- RaCaF₂ in R3̄m: ML-r²SCAN (remark: without LO-TO splitting) maximum zone-center phonon frequency (no LO-TO splitting) 307 cm⁻¹
- a-Al–Sr–Si–Ta–O (15.1 at.% Al, 8.7 at.% Sr, 7.9 at.% Si, 6 at.% Ta and 62.3 at.% O): an ML model of a learned potential density 4.07 g/cc
- interface between Os(0001) and HfC(001): ML-r²SCAN+rVV10 (remark: this method failed a lab check) W_sep 3.48 J/m^2
- Zn₀.₆₈₇₅Mg₀.₃₁₂₅O–Mg₀.₁₂₅Cd₀.₁₂₅Zn₀.₇₅O heterointerface grown on ZnO(101̄0): ML-HSE06 + spin-orbit coupling (remark: this method failed a lab check) conduction band offset of Mg₀.₁₂₅Cd₀.₁₂₅Zn₀.₇₅O with respect to Mg₀.₃₁₂₅Zn₀.₆₈₇₅O -0.54 eV
- MgTe₀.₁₈₇₅Se₀.₈₁₂₅–Mg₀.₃₇₅Hg₀.₆₂₅Se heterointerface grown on InAs(001): ML-HSE06 + spin-orbit coupling (remark: this method failed a lab check) valence band offset of MgSe₀.₈₁₂₅Te₀.₁₈₇₅ with respect to Hg₀.₆₂₅Mg₀.₃₇₅Se -0.43 eV
- bcc Au, Cr as a dilute alloying solute: ML-r²SCAN solution energy relative to the elemental solute -0.22 eV
- interface between Pb(111) and diamond-structured C(001): ML-r²SCAN+rVV10 with HSE06 band edges n-SBH 4.38 eV
- Y3NS3 in P21/c, (100) surface, from the bulk band edges: ML-r²SCAN ionization potential 5.31 eV
- film of orthorhombic Ti₉Se₂(010) on L-Mg₂NF(001): ML-r²SCAN+rVV10 with HSE06 band edges (remark: this method failed a lab check) n-SBH 1.18 eV
- MnSb₂O₄ in Fd3̄m, temperature: 300: ML-r²SCAN r2SCAN-BTE orientationally averaged lattice thermal conductivity at 300 K in the isotopically pure limit 3.3 W m-1 K-1
- Ti12Co2Mo9Pt in P4/mmm: ML-r²SCAN K0 178 GPa
- Si(110)–PdCu interface: ML-r²SCAN with HSE06 band edges (remark: this method failed a lab check) n-SBH 0.58 eV
- PbTiO₃–LaScO₃ heterointerface grown on KTa₀.₂₅Sb₀.₇₅O₃(001): an ML model of a dielectric-dependent hybrid + spin-orbit coupling (remark: this method failed a lab check) valence band offset of PbTiO₃ with respect to LaScO₃ 1.04 eV
- Ca₉TaZnCN₇ in P3m1: ML-HSE high-frequency dielectric constant 5.24
- Ga5Al3F22 in P1, Si on Ga's site: ML-r²SCAN with HSE06 band edges (remark: further charges may be stable) (+/0) charge transition level above the VBM 4.50 eV
- (In,Be)Ox-inserted amorphous SiO₂/HfO₂ (inserted cations: 75% In, 25% Be): ML-r²SCAN (remark: a learned potential made the glass; this method failed a lab check; the HfO2 is largely crystalline) ΔVth -0.110 V